Estimated by a model fitted to DFT

Within ML-predicted hybrid DFT (HSE06), N on Si's site next to P on Si's site in 4H-SiC (P63mc) (remark: shallow levels aren't counted) is found to have a transition level above valence band (+2/+1) of 1.31 eV.
Within ML-estimated hybrid DFT (HSE06), I on N's site next to O on N's site in wurtzite GaN (P63mc) is found to have a binding energy (positive if they attract) (I_N(0) + O_N(+1) → I_N–O_N(+1)) of 0.32 eV.
The (I(O) + Na(Zr)) complex in monoclinic zirconium(IV) oxide was studied in ML-estimated hybrid DFT (HSE06) (remark: shallow levels aren't counted), where its transition level above valence band (+2/0) equals 0.94 eV.
Fe on Hf's site next to Ta on Hf's site in monoclinic HfO2 (P21/c) was studied in surrogate hybrid DFT (HSE06), where its binding energy (positive if they attract) (Fe_Hf(-1) + Ta_Hf(+1) → Fe_Hf–Ta_Hf(0)) equals 0.29 eV.
Within estimated hybrid DFT (HSE06), interstitial F next to interstitial Na in alpha-quartz SiO2 (P3221) (remark: shallow levels aren't counted) is found to have a transition level above valence band (+1/0) of 0.89 eV.
Cu migration by the vacancy mechanism in Al2O3 (C2/m) (θ-phase, on Al's site, paired with a vacancy of Al, charge -5) was studied in ML-predicted DFT (r2SCAN), where its migration barrier equals 2.05 eV.